Predictions of a model fitted to DFT for known or invented materials (not simulated directly).

ML-DFT-r2SCAN run on triclinic Ca8Mn8Te7SeO42F6 (No. 2) finished: transverse acoustic velocity = 2.91 km s⁻¹
ML-DFT-r2SCAN run on trigonal CsLa4Al2Si8 (No. 164) finished: transverse acoustic velocity = 2.83 km s⁻¹
ML-DFT-r2SCAN run on tetragonal Zr2CrCs (No. 123) finished: transverse acoustic velocity = 1.81 km s⁻¹
ML-DFT-r2SCAN run on TiInNi (I4/mmm) finished: transverse acoustic velocity = 2.63 km s⁻¹